K12Ti4Si2Au3O24 (space group Cmcm, No. 63)
functional: ML-r²SCAN
E_f: -2.2 eV atom⁻¹